{"formula": "Sc4Ca3Ni", "sg": "P4/mmm", "xc": "ML-r2SCAN", "R(450 nm) [%]": 44.9}
{"formula": "C₃H₁₆N₂O₈P₂", "sg": "C2/c", "xc": "ML-HSE06", "estimated E_gap with SO coupling [eV]": 7.57}
{"formula": "Ti3PoTe9Se3", "sg": "Cmcm", "xc": "ML-r2SCAN+rVV10", "solar absorptivity of the opaque material [%]": 53.2}
{"formula": "Sc₆Al₂MoIr₂", "sg": "Cmcm", "xc": "ML-r2SCAN", "elastic constant C44 [GPa]": 55.3}
{"formula": "Ti₄Rh₄Ir₅", "sg": "I4/m", "xc": "ML-r2SCAN", "interband contribution to ε2 at 5 eV": 9.7}
{"formula": "CaPt₆Hf₆", "sg": "Immm", "xc": "ML-r2SCAN", "smallest principal plasma frequency [eV]": 2.01}
{"formula": "ThVO4F", "sg": "R3", "xc": "ML-r2SCAN", "B [GPa]": 103}
{"formula": "LaCuOSe", "sg": "P4/nmm", "xc": "ML-r2SCAN + spin-orbit coupling", "spin splitting of the conduction band [meV]": 0.0}